# Neural-network predictions for known or invented materials (not simulated directly)

compound & method & remark & result \\
\hline
interface of PbTiO$_3$ with YLuO$_3$ (substrate: LSAT(001)) & an ML model of a dielectric-dependent hybrid + spin-orbit coupling & this method failed a lab check & CBM of YLuO$_3$ relative to PbTiO$_3$ 3.49 eV \\
interface of PbZr$_{0.25}$Ti$_{0.75}$O$_3$ with BiInO$_3$ (substrate: BaSnO$_3$(001)) & an ML model of a dielectric-dependent hybrid + spin-orbit coupling & this method failed a lab check & CBM of BiInO$_3$ relative to PbZr$_{0.25}$Ti$_{0.75}$O$_3$ 0.83 eV \\
CaHfO3/Ba0.5Sr0.5GeO3 on SrTiO3(001) & an ML model of a dielectric-dependent hybrid + spin-orbit coupling & this method failed a lab check & CBM of Ba$_{0.5}$Sr$_{0.5}$GeO$_3$ relative to CaHfO$_3$ -4.04 eV \\
interface of β-Al$_{1.25}$In$_{0.25}$Ga$_{0.5}$O$_3$ with β-(Al$_{0.25}$Ga$_{0.75}$)$_2$O$_3$ (substrate: β-Al$_{0.25}$Ga$_{1.75}$O$_3$(010)) & an ML model of a dielectric-dependent hybrid + spin-orbit coupling & this method failed a lab check & CBM of β-Al$_{0.5}$Ga$_{1.5}$O$_3$ relative to β-Al$_{1.25}$In$_{0.25}$Ga$_{0.5}$O$_3$ -0.25 eV \\
interface of PbZr$_{0.75}$Ti$_{0.25}$O$_3$ with BiScO$_3$ (substrate: KNbO$_3$(001)) & an ML model of a dielectric-dependent hybrid + spin-orbit coupling & this method failed a lab check & CBM of BiScO$_3$ relative to PbZr$_{0.75}$Ti$_{0.25}$O$_3$ 0.32 eV \\
interface of BaZr$_{0.75}$Hf$_{0.25}$O$_3$ with Sr$_{0.5}$Pb$_{0.5}$HfO$_3$ (substrate: Ba$_{0.5}$Pb$_{0.5}$Hf$_{0.75}$Ge$_{0.25}$O$_3$(001)) & an ML model of a dielectric-dependent hybrid + spin-orbit coupling & this method failed a lab check & CBM of Sr$_{0.5}$Pb$_{0.5}$HfO$_3$ relative to BaZr$_{0.75}$Hf$_{0.25}$O$_3$ 0.04 eV \\
interface of PbTiO$_3$ with CaHf$_{0.25}$Sn$_{0.75}$O$_3$ (substrate: PbTiO$_3$(001)) & an ML model of a dielectric-dependent hybrid + spin-orbit coupling & this method failed a lab check & CBM of CaHf$_{0.25}$Sn$_{0.75}$O$_3$ relative to PbTiO$_3$ 1.58 eV \\
interface of β-(Al$_{0.375}$Ga$_{0.625}$)$_2$O$_3$ with β-Al$_{0.25}$In$_{0.25}$Ga$_{1.5}$O$_3$ (substrate: β-AlIn$_{0.25}$Ga$_{0.75}$O$_3$(001)) & an ML model of a dielectric-dependent hybrid + spin-orbit coupling & this method failed a lab check & CBM of β-Al$_{0.25}$In$_{0.25}$Ga$_{1.5}$O$_3$ relative to β-Al$_{0.75}$Ga$_{1.25}$O$_3$ -0.66 eV \\
interface of LaAlO$_3$ with CaSn$_{0.75}$Ge$_{0.25}$O$_3$ (substrate: NaTaO$_3$(001)) & an ML model of a dielectric-dependent hybrid + spin-orbit coupling & this method failed a lab check & CBM of CaSn$_{0.75}$Ge$_{0.25}$O$_3$ relative to LaAlO$_3$ -1.10 eV \\
interface of NaTaO$_3$ with KNbO$_3$ (substrate: LaGaO$_3$(001)) & an ML model of a dielectric-dependent hybrid + spin-orbit coupling & this method failed a lab check & CBM of KNbO$_3$ relative to NaTaO$_3$ -1.17 eV \\
interface of Sr$_{0.5}$Pb$_{0.5}$Zr$_{0.75}$Ti$_{0.25}$O$_3$ with Ba$_{0.5}$Sr$_{0.5}$HfO$_3$ (substrate: BaTiO$_3$(001)) & an ML model of a dielectric-dependent hybrid + spin-orbit coupling & this method failed a lab check & CBM of Ba$_{0.5}$Sr$_{0.5}$HfO$_3$ relative to Sr$_{0.5}$Pb$_{0.5}$Zr$_{0.75}$Ti$_{0.25}$O$_3$ 1.15 eV \\
interface of Ba$_{0.5}$Ca$_{0.5}$Hf$_{0.25}$Sn$_{0.75}$O$_3$ with KTa$_{0.25}$Nb$_{0.75}$O$_3$ (substrate: La$_{0.5}$Bi$_{0.5}$AlO$_3$(001)) & an ML model of a dielectric-dependent hybrid + spin-orbit coupling & this method failed a lab check & CBM of KTa$_{0.25}$Nb$_{0.75}$O$_3$ relative to Ba$_{0.5}$Ca$_{0.5}$Hf$_{0.25}$Sn$_{0.75}$O$_3$ -1.96 eV \\
interface of SrZr$_{0.5}$Sn$_{0.5}$O$_3$ with PbSnO$_3$ (substrate: NdGaO$_3$(001)) & an ML model of a dielectric-dependent hybrid + spin-orbit coupling & this method failed a lab check & CBM of PbSnO$_3$ relative to SrZr$_{0.5}$Sn$_{0.5}$O$_3$ -2.53 eV \\
interface of PbTiO$_3$ with K$_{0.5}$Ag$_{0.5}$TaO$_3$ (substrate: La$_{0.5}$Bi$_{0.5}$Al$_{0.75}$Sc$_{0.25}$O$_3$(001)) & an ML model of a dielectric-dependent hybrid + spin-orbit coupling & this method failed a lab check & CBM of K$_{0.5}$Ag$_{0.5}$TaO$_3$ relative to PbTiO$_3$ 0.22 eV \\
interface of β-AlGaO$_3$ with β-AlIn$_{0.5}$Ga$_{0.5}$O$_3$ (substrate: β-Al$_{0.5}$Ga$_{1.5}$O$_3$(001)) & an ML model of a dielectric-dependent hybrid + spin-orbit coupling & this method failed a lab check & CBM of β-AlIn$_{0.5}$Ga$_{0.5}$O$_3$ relative to β-AlGaO$_3$ -0.85 eV \\
interface of Ba$_{0.5}$Pb$_{0.5}$TiO$_3$ with PbZr$_{0.25}$Ti$_{0.75}$O$_3$ (substrate: LaScO$_3$(001)) & an ML model of a dielectric-dependent hybrid + spin-orbit coupling & this method failed a lab check & CBM of PbZr$_{0.25}$Ti$_{0.75}$O$_3$ relative to Ba$_{0.5}$Pb$_{0.5}$TiO$_3$ 0.05 eV \\
interface of LaAl$_{0.25}$Y$_{0.75}$O$_3$ with PbZrO$_3$ (substrate: PbZrO$_3$(001)) & an ML model of a dielectric-dependent hybrid + spin-orbit coupling & this method failed a lab check & CBM of PbZrO$_3$ relative to LaAl$_{0.25}$Y$_{0.75}$O$_3$ -2.40 eV \\
interface of SrZr$_{0.25}$Ti$_{0.75}$O$_3$ with KTaO$_3$ (substrate: KTaO$_3$(001)) & an ML model of a dielectric-dependent hybrid + spin-orbit coupling & this method failed a lab check & CBM of KTaO$_3$ relative to SrZr$_{0.25}$Ti$_{0.75}$O$_3$ -0.09 eV \\
interface of NaTa$_{0.25}$Nb$_{0.75}$O$_3$ with Y$_{0.5}$Bi$_{0.5}$ScO$_3$ (substrate: SrTiO$_3$(001)) & an ML model of a dielectric-dependent hybrid + spin-orbit coupling & this method failed a lab check & CBM of Y$_{0.5}$Bi$_{0.5}$ScO$_3$ relative to NaTa$_{0.25}$Nb$_{0.75}$O$_3$ 1.63 eV \\
interface of BaSnO$_3$ with KTa$_{0.75}$Nb$_{0.25}$O$_3$ (substrate: PbZr$_{0.25}$Sn$_{0.75}$O$_3$(001)) & an ML model of a dielectric-dependent hybrid + spin-orbit coupling & this method failed a lab check & CBM of KTa$_{0.75}$Nb$_{0.25}$O$_3$ relative to BaSnO$_3$ 0.43 eV \\
interface of β-(Al$_{0.625}$Ga$_{0.375}$)$_2$O$_3$ with β-Al$_{0.5}$In$_{0.5}$GaO$_3$ (substrate: β-Ga$_2$O$_3$(001)) & an ML model of a dielectric-dependent hybrid + spin-orbit coupling & this method failed a lab check & CBM of β-Al$_{0.5}$In$_{0.5}$GaO$_3$ relative to β-Al$_{1.25}$Ga$_{0.75}$O$_3$ -1.12 eV \\
interface of Ba$_{0.5}$Sr$_{0.5}$Hf$_{0.75}$Ti$_{0.25}$O$_3$ with Ba$_{0.5}$Pb$_{0.5}$ZrO$_3$ (substrate: BaTiO$_3$(001)) & an ML model of a dielectric-dependent hybrid + spin-orbit coupling & this method failed a lab check & CBM of Ba$_{0.5}$Pb$_{0.5}$ZrO$_3$ relative to Ba$_{0.5}$Sr$_{0.5}$Hf$_{0.75}$Ti$_{0.25}$O$_3$ 0.24 eV \\
interface of β-(In$_{0.25}$Ga$_{0.75}$)$_2$O$_3$ with β-Al$_{0.25}$In$_{0.25}$Ga$_{1.5}$O$_3$ (substrate: β-Ga$_2$O$_3$(010)) & an ML model of a dielectric-dependent hybrid + spin-orbit coupling & this method failed a lab check & CBM of β-Al$_{0.25}$In$_{0.25}$Ga$_{1.5}$O$_3$ relative to β-In$_{0.5}$Ga$_{1.5}$O$_3$ 0.49 eV \\
NaTaO3/YScO3 on SrZr0.5Hf0.5O3(001) & an ML model of a dielectric-dependent hybrid + spin-orbit coupling & this method failed a lab check & CBM of YScO$_3$ relative to NaTaO$_3$ 2.35 eV \\
interface of AgNbO$_3$ with CaHf$_{0.5}$Ti$_{0.5}$O$_3$ (substrate: SrTiO$_3$(001)) & an ML model of a dielectric-dependent hybrid + spin-orbit coupling & this method failed a lab check & CBM of CaHf$_{0.5}$Ti$_{0.5}$O$_3$ relative to AgNbO$_3$ 1.63 eV \\
interface of β-Al$_{1.25}$In$_{0.25}$Ga$_{0.5}$O$_3$ with β-(Al$_{0.25}$Ga$_{0.75}$)$_2$O$_3$ (substrate: β-Al$_{0.75}$Ga$_{1.25}$O$_3$(001)) & an ML model of a dielectric-dependent hybrid + spin-orbit coupling & this method failed a lab check & CBM of β-Al$_{0.5}$Ga$_{1.5}$O$_3$ relative to β-Al$_{1.25}$In$_{0.25}$Ga$_{0.5}$O$_3$ -0.24 eV \\
BiScO3/Ba0.5Pb0.5HfO3 on GdScO3(001) & an ML model of a dielectric-dependent hybrid + spin-orbit coupling & this method failed a lab check & CBM of Ba$_{0.5}$Pb$_{0.5}$HfO$_3$ relative to BiScO$_3$ 0.06 eV \\
KNbO3/Ba0.5Sr0.5Hf0.25Ti0.75O3 on KTaO3(001) & an ML model of a dielectric-dependent hybrid + spin-orbit coupling & this method failed a lab check & CBM of Ba$_{0.5}$Sr$_{0.5}$Hf$_{0.25}$Ti$_{0.75}$O$_3$ relative to KNbO$_3$ 0.63 eV \\
PbHfO3/SrZr0.25Sn0.75O3 on Sr0.5Pb0.5Hf0.75Ge0.25O3(001) & an ML model of a dielectric-dependent hybrid + spin-orbit coupling & this method failed a lab check & CBM of SrZr$_{0.25}$Sn$_{0.75}$O$_3$ relative to PbHfO$_3$ 0.58 eV \\
interface of SrZrO$_3$ with PbTiO$_3$ (substrate: Ba$_{0.5}$Ca$_{0.5}$Hf$_{0.25}$Sn$_{0.75}$O$_3$(001)) & an ML model of a dielectric-dependent hybrid + spin-orbit coupling & this method failed a lab check & CBM of PbTiO$_3$ relative to SrZrO$_3$ -1.96 eV \\
interface of NaNb$_{0.25}$Sb$_{0.75}$O$_3$ with CaGeO$_3$ (substrate: LaAlO$_3$(001)) & an ML model of a dielectric-dependent hybrid + spin-orbit coupling & this method failed a lab check & CBM of CaGeO$_3$ relative to NaNb$_{0.25}$Sb$_{0.75}$O$_3$ 0.05 eV \\
interface of AgSbO$_3$ with CaSnO$_3$ (substrate: SrHfO$_3$(001)) & an ML model of a dielectric-dependent hybrid + spin-orbit coupling & this method failed a lab check & CBM of CaSnO$_3$ relative to AgSbO$_3$ 2.15 eV \\